Surrogate-model predictions

compound & symmetry & case & functional & remark & result \\
\hline
InGaZnO4 & P2/m & complex of La occupying one In site and a single Li atom replacing Zn at nearest-neighbour separation, an ordered alloy & ML-predicted HSE06 & shallow levels aren't counted & +1/0 charge-state transition energy above the VBM 0.28 eV \\
α-Al2O3 & - & Zr on Al's site next to interstitial Cl & estimated HSE06 & - & binding energy (attraction positive) for Zr_Al(-1) + Cl_i(-1) → Zr_Al–Cl_i(-2) 0.87 eV \\
baddeleyite-type HfO2 & - & one Br atom in place of a host O atom as a nearest neighbour of the Ti_Hf substitutional defect & surrogate HSE06 & - & binding energy in the neutral charge state 2.51 eV \\
Si-I & - & Ga replacing a Si atom paired with a Cl atom at an interstitial site & ML-HSE06 & - & binding energy when E_F lies at the conduction band's bottom 0.69 eV \\